Estimates from a network trained on simulations (not calculations)

Q: What does ML-r2SCAN+U+rVV10 give for Cs2RbVCl6 in Fm-3m?
A: The electron density of states mass is 6.0 m_e.

Task: estimate the ML-DFT-r2SCAN result for cesium bismuth tantalum oxide (Cs4BiTa3O12) in Im-3m, no. 229.
Answer: electron density of states mass 0.58 m_e

Task: estimate the ML-r2SCAN+U result for FeMo2(PO4)3 in P-1.
Answer: electron density of states mass 14.2 m_e

Task: estimate the ML-DFT-r2SCAN result for SmCuBi4S8 in R3m.
Answer: electron density of states mass 0.52 m_e

Q: What does ML-r2SCAN+rVV10 give for K2Zn3HgB2S10 in P-1?
A: The electron density of states mass is 2.14 m_e.

Task: estimate the ML-DFT-r2SCAN result for strontium gallium iridium oxide (Sr4GaIr2O10) in Pc, no. 7.
Answer: electron density of states mass 9.7 m_e

Q: What does ML-r2SCAN+rVV10 give for Ba2GeB4IrSe9 in P-1, no. 2?
A: The electron density of states mass is 1.71 m_e.

Q: What does ML-DFT-r2SCAN give for CsLiHfSe3 in Cmcm?
A: The electron density of states mass is 1.19 m_e.

Task: estimate the ML-DFT-r2SCAN result for sodium magnesium vanadium oxide (NaMgVO4) in I-4, no. 82.
Answer: electron density of states mass 7.5 m_e

Q: What does ML-DFT-r2SCAN give for Cs8Zn3BeTi4O16 in C2, no. 5?
A: The electron density of states mass is 0.78 m_e.

Q: What does ML-HSE06+SOC give for Co3AsO4 in I-42m, no. 121?
A: The electron density of states mass is 0.72 m_e.

Task: estimate the ML-DFT-r2SCAN result for cadmium gallium rhodium oxide (CdGaRhO4) in P-1, no. 2.
Answer: electron density of states mass 0.45 m_e

Task: estimate the ML-DFT-r2SCAN result for Sc2TaVSn2O12 in P1, no. 1.
Answer: electron density of states mass 4.7 m_e

Q: What does ML-r2SCAN+U give for Cr3Fe3GeO12 in P4332?
A: The electron density of states mass is 7.1 m_e.

Q: What does ML-r2SCAN+rVV10 give for K6Rb6Be9As4P6 in Pnma, no. 62?
A: The electron density of states mass is 1.50 m_e.

Q: What does ML-r2SCAN+rVV10 give for C12H8N2O4Np in C2/c, no. 15?
A: The electron density of states mass is 15.3 m_e.

Task: estimate the ML-r2SCAN+U result for magnesium palladium oxide (MgPd2O4) in Cm, no. 8.
Answer: electron density of states mass 2.47 m_e

Q: What does ML-r2SCAN+rVV10 give for InSb3Se6 in Cmc2_1, no. 36?
A: The electron density of states mass is 0.98 m_e.

Task: estimate the ML-r2SCAN+rVV10 result for potassium scandium neptunium sulfide (K3Sc3NpS8) in R-3m, no. 166.
Answer: electron density of states mass 4.6 m_e

Task: estimate the ML-r2SCAN+rVV10 result for RbLi2AsSe4 in Pbcm, no. 57.
Answer: electron density of states mass 0.75 m_e

Q: What does ML-r2SCAN+rVV10 give for lithium zinc fluoride (Li2ZnF4) in I-42m, no. 121?
A: The electron density of states mass is 0.66 m_e.

Q: What does ML-r2SCAN+rVV10 give for calcium titanium arsenide (Ca3TiAs4) in Pnma, no. 62?
A: The electron density of states mass is 3.1 m_e.

Q: What does ML-DFT-r2SCAN give for ZnFe2GeN4 in P2221?
A: The electron density of states mass is 2.9 m_e.

Task: estimate the ML-DFT-r2SCAN result for Sr2GdSbO6 in R-3, no. 148.
Answer: electron density of states mass 0.46 m_e

Task: estimate the ML-DFT-r2SCAN result for Sr6N3H2Br in P-3m1.
Answer: electron density of states mass 2.15 m_e

Task: estimate the ML-r2SCAN+rVV10 result for rubidium barium bromide (RbBa3Br7) in C2/m, no. 12.
Answer: electron density of states mass 0.47 m_e

Q: What does ML-r2SCAN+rVV10 give for YC6N2H4O2 in P21?
A: The electron density of states mass is 6.3 m_e.

Task: estimate the ML-DFT-r2SCAN result for YTlTeO6 in P-31c.
Answer: electron density of states mass 0.39 m_e

Q: What does ML-r2SCAN+U give for TiV2SiO8 in P1?
A: The electron density of states mass is 5.8 m_e.

Task: estimate the ML-r2SCAN+U result for radium copper titanium oxide (Ra4CuTi2O10) in Cmce, no. 64.
Answer: electron density of states mass 9.6 m_e

Q: What does ML-r2SCAN+U+rVV10 give for tin manganese bromide (SnMn3Br8) in R-3m, no. 166?
A: The electron density of states mass is 2.19 m_e.

Task: estimate the ML-r2SCAN+rVV10 result for K2Am2Ta2Si2S13 in P-1.
Answer: electron density of states mass 7.2 m_e